# Properties predicted by machine learning for materials that may not exist

ML-r2SCAN+rVV10 run on amorphous Si–O–N (34.4 at.% Si, 59 at.% O and 6.6 at.% N) (remark: a learned potential made the glass) finished: elastic modulus = 85 GPa
ML-r2SCAN meta-GGA run on orthorhombic Ba3Ge4 in Cmcm finished: electron-phonon resistivity at 300 K = 135 μΩ·cm
ML-r2SCAN meta-GGA run on triclinic FeAl3Ga2 in P1, Al_Ga–Ga_Al double antisite, charge: 0 finished: antisite pair formation energy (nearby sites) = 0.02 eV
ML-r2SCAN meta-GGA run on monoclinic SrSi2O3S2 in P21/c finished: effective mass of holes = 4.8 mₑ
ML-HSE06 hybrid DFT run on Cs3Ag(SbO4)2 in P-1 finished: predicted energy gap = 2.48 eV
ML-r2SCAN+rVV10 run on Ni3S2(01-12)/V5Si3(101) junction (remark: this method failed a lab check) finished: interface separation energy = 3.57 J/m²
ML-r2SCAN+rVV10 run on (011) orthorhombic ScHf2N3 surface in Immm finished: E_vac − EF = 2.93 eV
ML-r2SCAN meta-GGA run on Pt in Fm-3m, dilute Ge solute finished: solution energy relative to the elemental solute = -0.72 eV
ML-r2SCAN+rVV10 run on Mo(110)/1L-GaSe finished: unrelaxed work of adhesion = 1.36 J/m²
an ML model of the study of adsorption in HSE06+D4 (starting from r2SCAN's structures) run on (100) triclinic LiGeMo2O8 surface in P-1 finished: adsorption energy of hydrogen from HSE06 with the D4 dispersion correction = -0.48 eV
ML-r2SCAN meta-GGA run on amorphous Si70N25B5 at 2.603 g/cm³ (remark: a learned potential made the glass) finished: low-frequency dielectric constant = 16.1
ML-r2SCAN meta-GGA run on La7ZnIn7Ag2 in P2/m finished: shear modulus of elasticity = 25.7 GPa
ML-r2SCAN+rVV10 run on FrCdAuS2 in Cmme, Au and Fr on each other's sites, charge: 0 finished: antisite pair formation energy (nearby sites) = 2.21 eV
ML-r2SCAN+rVV10 run on cubic Ca3ZnTe4 in P-43m finished: static relative permittivity = 7.3
ML-r2SCAN meta-GGA run on monoclinic zinc pyroarsenate (Zn2As2O7) in C2/m finished: effective mass of holes = 1.76 mₑ
ML-r2SCAN+U+rVV10 run on monoclinic SrMnCl4 in P2/c finished: ΔEf = -2.22 eV atom⁻¹
an ML model of the study of adsorption in HSE06 (starting from r2SCAN's structures) run on HfMoN2 in Pnma, (103) surface finished: adsorption energy E_ads of CO calculated with the HSE06 hybrid functional = -2.05 eV
ML-r2SCAN meta-GGA run on monoclinic MgRuO4 in P2/c, at 300 K finished: isotopically pure κph = 8.3 W/m·K
ML-r2SCAN+rVV10 with HSE06 band edges run on HoRh(110) on a ZrCoBi(110) substrate (remark: this method failed a lab check; 4f levels left out) finished: Schottky barrier height for electrons = 0.50 eV
ML-r2SCAN+rVV10 run on TaBO4(110)/BaWO4(001) junction, lattice match 4 (remark: this method failed a lab check) finished: interface separation energy = 0.94 J/m²
ML-r2SCAN+rVV10 with HSE06 band edges run on TiAl(101) in contact with SiO2(101) (α-cristobalite structure) finished: Schottky barrier height for electrons = 3.28 eV
ML-r2SCAN+rVV10 run on RaZnPF in P4/nmm finished: shear modulus of elasticity = 33.4 GPa
ML-r2SCAN with HSE06's shift run on amorphous La–Hf–Al–Nb–O (16.3 at.% La, 10 at.% Hf, 8.5 at.% Al, 2.2 at.% Nb and 62.9 at.% O) (remark: a learned potential made the glass; this method failed a lab check) finished: predicted Tauc band gap = 4.93 eV
ML-r2SCAN meta-GGA run on (201) monoclinic La6Au3Sb surface in P21/m finished: ΔE_OOH* (r2SCAN) = 1.14 eV